Surrogate-model predictions for materials that may not exist

crystal	space group	case	theory	result
YTl₂KCl₆(011)	P2₁/c, No. 14	-	ML-r2SCAN+rVV10	specific surface energy 0.3 J m-2
Mn₂As₃Br	C2/c, No. 15	-	ML-r2SCAN+rVV10	shear modulus μ 27 GPa
C₁₄H₂₈N₄O₁₈S₂V₂(010)	P-1, No. 2	from the bulk band edges	ML-r2SCAN+rVV10	ionization potential (IP) 5.5 eV
GaBiS₃	P2₁/m, No. 11	-	ML-r2SCAN+rVV10	effective mass of holes 1.0 m_0
In₂Rh₃V	P4/mmm, No. 123	-	ML-DFT (r2SCAN)	shear modulus μ 72 GPa
I4/mmm Cs₂HgO₂(001) grown on P4₂/mnm TiO₂(100), fit 2	-	-	ML-r2SCAN+rVV10 with HSE06 band edges	ΔEv (Cs₂HgO₂ relative to TiO₂) 2.4 eV
NbFr₃N₂O₆	I-42m, No. 121	-	ML-hybrid DFT (HSE06)	high-frequency relative permittivity 2.8
InZnAgTe₂S(021)	C222, No. 21	-	ML-DFT (r2SCAN)	specific surface energy 0.3 J m-2